Machine-learning estimates, not calculations

We ran ML-estimated HSE06 on a complex of Mg on the Zr site and substitutional Sb on the Zr sublattice in ZrSiO4 in I41/amd and found that its binding energy (positive if they attract) (between neutral defects) is 3.96 eV. We ran ML-predicted HSE06 on one Mn atom in place of a host C atom as a nearest neighbour of Mg on the Si sublattice in 4H-SiC and found that its neutral binding energy is 3.4 eV. We ran estimated HSE06 on carbon on the silicon site paired with phosphorus substituting for silicon in silicon and found that its binding energy at E_F = the conduction band's bottom is 0.17 eV. We ran ML-estimated HSE06 on the first-neighbour pair formed by a single C atom replacing W and a single P atom replacing W in bulk 2H-WSe2 and found that its binding energy with pair and constituents neutral is 0.29 eV. When a nearest-neighbor pair of a lithium atom at an interstitial site and interstitial cobalt in wurtzite GaN is calculated with ML-HSE06, the binding energy (positive if they attract) (Co_i(+2) + Li_i(+1) → Co_i–Li_i(+3)) is -0.76 eV. We ran ML-HSE06 on a complex of a single Mn interstitial and Ti occupying one Ga site at nearest-neighbour separation in β-Ga2O3 and found that its energy lowering upon pairing, Ti_Ga(+1) + Mn_i(+2) → Ti_Ga–Mn_i(+3) is -0.86 eV. When nickel on the silicon site beside aluminum replacing a silicon atom in orthorhombic Si2N2O is calculated with ML-estimated HSE06, the binding energy for all-neutral constituents is 0.58 eV. When As on Si's site next to Hf on Si's site in α-quartz SiO2 is calculated with surrogate HSE06, the complex binding energy for total charge -1 is 0.81 eV. We ran ML-predicted HSE06 on Ba on La's site next to Nb on La's site in rhombohedral LaAlO3 in R-3c and found that its reaction energy gain for Ba_La(-1) + Nb_La(-1) → Ba_La–Nb_La(-2) is 0 eV. We ran estimated HSE06 on the Ca_Hf-W_Hf complex in Hf0.5Zr0.5O2 in hafnia's polar orthorhombic form, with Hf and Zr in alternate (001) planes and found that its binding energy (positive if they attract) (between neutral defects) is 5.14 eV. When a nearest-neighbor pair of interstitial beryllium and an indium atom occupying a hafnium site in monoclinic HfO2 is calculated with ML-predicted HSE06, the binding energy (positive if they attract) (In_Hf(-1) + Be_i(+2) → In_Hf–Be_i(+1)) is 0.84 eV. When the nearest-neighbour configuration of interstitial Cu and Ta at a site normally held by Zr in monoclinic ZrO2 is calculated with ML-estimated HSE06, the fixed-charge binding energy (q = 0) is 0.57 eV. When substitutional Be on the Ga site in the first coordination shell of a single Nb atom replacing Ga in zinc-blende GaP is calculated with ML-HSE06, the binding energy (Fermi level at the conduction band's bottom) is -0.08 eV. We ran ML-HSE06 on a complex of substitutional P on the Al site and the K_i defect at nearest-neighbour separation in 2H-AlN and found that its complex binding energy for total charge +1 is 0.75 eV. We ran ML-predicted HSE06 on the first-neighbour pair formed by interstitial Cu and Si occupying one Ge site in quartz-type GeO2 and found that its pair binding energy for a Fermi level at mid-gap is 0.03 eV. When a complex of substitutional S on the N sublattice and substitutional Zr on the B sublattice in h-BN in P63/mmc is calculated with ML-HSE06, the binding energy in the neutral charge state is 2.74 eV. We ran surrogate HSE06 on substitutional Sn on the Al site as a nearest neighbour of a single Sc atom replacing Al in corundum (Al2O3) and found that its energy lowering upon pairing, Sc_Al(0) + Sn_Al(-1) → Sc_Al–Sn_Al(-1) is 0.4 eV. When the Pt_C-V_C complex in C in Fd-3m is calculated with surrogate HSE06, the binding energy (positive if they attract) (Pt_C(-1) + v_C(-1) → Pt_C–v_C(-2)) is 8.16 eV. We ran surrogate HSE06 on Sn on the Zn site paired with a Li interstitial in wurtzite ZnO and found that its binding energy (positive if they attract) (between neutral defects) is 0.06 eV. When B substituting for In next to a Mg atom occupying a Zn site in InGaZnO4 in P2/m (an ordered alloy) is calculated with ML-HSE06, the pair binding energy for a Fermi level at the valence band's top is 0.11 eV. When the O_As-Sb_Ga complex in zinc-blende GaAs in F-43m is calculated with estimated HSE06, the binding energy at E_F = mid-gap is 1.07 eV. When Al occupying one Ge site paired with one Sc atom in place of a host Si atom at nearest-neighbour distance in zinc-blende SiGe in F-43m (an ordered alloy) is calculated with estimated HSE06, the binding energy with pair and constituents neutral is 0.14 eV. When Fe at a site normally held by Hf and Ga on the Si sublattice on neighbouring sites in hafnon, HfSiO4 is calculated with ML-estimated HSE06, the binding energy of the +1 complex is 0.67 eV. We ran surrogate HSE06 on the Nb-on-B substitution paired with Na at a site normally held by B at nearest-neighbour distance in zinc-blende BAs and found that its binding energy (positive if they attract) (Na_B(-2) + Nb_B(0) → Na_B–Nb_B(-2)) is 0.45 eV. When a complex of P substituting for In and a Na interstitial in ZB InP is calculated with ML-predicted HSE06, the neutral-state association energy is 0.42 eV. We ran ML-estimated HSE06 on As on O's site next to I on O's site in bixbyite In2O3 and found that its pair binding energy (As_O(+5) + I_O(+1) → As_O–I_O(+6)) is -1.12 eV. When zirconium at a silicon site paired with interstitial oxygen in beta-Si3N4 is calculated with ML-estimated HSE06, the association energy for Zr_Si(0) + O_i(0) → Zr_Si–O_i(0) is 0.95 eV. When the B-on-Sn substitution paired with one O atom in an interstitial position at nearest-neighbour distance in litharge-type SnO is calculated with estimated HSE06, the neutral complex dissociation energy is 0.8 eV. When the first-neighbour pair formed by N at a site normally held by O and one S atom in place of a host O atom in bromellite (BeO) is calculated with ML-HSE06, the binding energy of the complex formed via N_O(+1) + S_O(+2) → N_O–S_O(+3) is 0.66 eV. We ran ML-predicted HSE06 on a nearest-neighbor pair of a S_O substitution and a Hf atom occupying a La site in hexagonal La2O3 and found that its binding energy of the neutral pair is 0.66 eV. When Fe on Al's site next to S on As's site in zinc-blende AlAs is calculated with estimated HSE06, the binding energy (positive if they attract) (between neutral defects) is 1.92 eV. We ran estimated HSE06 on Sc on the Sn sublattice adjacent to substitutional Sb on the Sn site in rutile SnO2 and found that its E_B (neutral) is 2.62 eV.